1. Tm-Ir compound Tm5Ir2 (C2/c), (20-1)-oriented surface: ML-PBEsol E_vac − E_F 3.2 eV